Q: What does ML-DD-RSH-CAM give for Dy<sub>Zn</sub> in AgGaO<sub>4</sub>Zn<sub>2</sub> in I-42m (remark: further charges may be stable; 4f levels left out)?
A: The trap level E<sub>t</sub> − E<sub>v</sub> (0/+1) is 2.47 eV.

Q: What does ML-DFT-HSE06 give for O<sub>N</sub> in Ba<sub>2</sub>N<sub>2</sub>Zn in I4/mmm (remark: further charges may be stable)?
A: The trap level E<sub>t</sub> − E<sub>v</sub> (0/+1) is 1.27 eV.

Task: estimate the ML-r2SCAN+rVV10 with HSE06 band edges result for Au on K's site in K2RbGe3Au9S12 in P212121 (remark: further charges may be stable).
Answer: trap level E<sub>t</sub> − E<sub>v</sub> (0/+1) 0.19 eV

Task: estimate the ML-DFT-HSE06 result for Ca<sub>S</sub> in P<sub>6</sub>S<sub>18</sub>Zn<sub>4</sub> in C2/m (remark: further charges may be stable).
Answer: trap level E<sub>t</sub> − E<sub>v</sub> (0/+1) 1.18 eV

Task: estimate the ML-r2SCAN with HSE06 band edges result for Co<sub>Mg</sub> in B<sub>2</sub>C<sub>2</sub>Mg in Cmce (remark: further charges may be stable).
Answer: trap level E<sub>t</sub> − E<sub>v</sub> (0/+1) 0.11 eV

Task: estimate the ML-r2SCAN+rVV10 with HSE06 band edges result for V<sub>Se</sub> in Pd<sub>2</sub>Se<sub>4</sub>U in I4<sub>1</sub>/a (remark: further charges may be stable).
Answer: trap level E<sub>t</sub> − E<sub>v</sub> (0/+1) 0.57 eV

Q: What does ML-DD-RSH-CAM give for V<sub>O</sub> in Ga<sub>3</sub>O<sub>6</sub>Y in Ia-3 (remark: further charges may be stable)?
A: The trap level E<sub>t</sub> − E<sub>v</sub> (0/+1) is 4.59 eV.

Task: estimate the ML-DFT-HSE06 result for O<sub>i</sub> in C<sub>8</sub>H<sub>4</sub>BrNO<sub>3</sub> in Pna2<sub>1</sub> (remark: further charges may be stable).
Answer: trap level E<sub>t</sub> − E<sub>v</sub> (0/+1) 0.45 eV

Task: estimate the ML-DD-RSH-CAM result for Ni on Sc's site in YSc3O6 in P21/m (remark: further charges may be stable).
Answer: trap level E<sub>t</sub> − E<sub>v</sub> (0/+1) 0.91 eV

Task: estimate the ML-DFT-HSE06 result for Hg<sub>i</sub> in HgTe<sub>2</sub>Zn in Cm (remark: further charges may be stable).
Answer: trap level E<sub>t</sub> − E<sub>v</sub> (0/+1) 0.80 eV

Q: What does ML-DFT-HSE06 give for Fe<sub>Mg</sub> in magnesium selenide (MgSe) in R3m (remark: further charges may be stable)?
A: The trap level E<sub>t</sub> − E<sub>v</sub> (0/+1) is 0.96 eV.

Q: What does ML-DFT-HSE06 give for Sn<sub>In</sub> in AcInN<sub>2</sub> in Pmc2<sub>1</sub> (remark: further charges may be stable)?
A: The trap level E<sub>t</sub> − E<sub>v</sub> (0/+1) is 1.34 eV.